Approximate values from a learned model for possibly hypothetical materials.

With ML-r2SCAN on a learned potential's paths, we obtain for Vac_Zn migration in ordered ZnSe0.875S0.125 (No. 216) (ion charge: 2, path: the easiest) a migration barrier Em of 1.19 eV.
With ML-r2SCAN+rVV10 on a learned potential's paths, we obtain for In migration by the vacancy mechanism in TlIn5S6 (P21/m) (charge: 2, path: the easiest) a migration barrier Em of 1.07 eV.
Calculations on Hf migration by the interstitial mechanism in Ca3Hf3WN8 (R-3m) (charge: 3, path: the easiest) with ML-r2SCAN on a learned potential's paths yield a migration barrier Em of 1.86 eV.
With ML-r2SCAN on a learned potential's paths, we obtain for Va_V migration in ZrV (No. 221) (path: the easiest) a migration barrier Em of 0.76 eV.
With ML-r2SCAN on a learned potential's paths, we obtain for O migration by the vacancy mechanism in BaF7O9 (P4/mmm) (path: the easiest) a migration barrier Em of 0.68 eV.
With ML-r2SCAN on a learned potential's paths, we obtain for migration of the La interstitial in LaAl2 (No. 65) (path: the easiest) a migration barrier Em of 0.52 eV.
With ML-r2SCAN+rVV10 on a learned potential's paths, we obtain for K migration by the vacancy mechanism in KC6O3PH2Cl2 (P-1) (charge: 1, path: the easiest) a migration barrier Em of 0.55 eV.
With ML-HSE06 on a learned potential's paths, we obtain for Vac_F migration in SrF2 (No. 136) (ion charge: -1, path: the easiest) a migration barrier Em of 0.24 eV.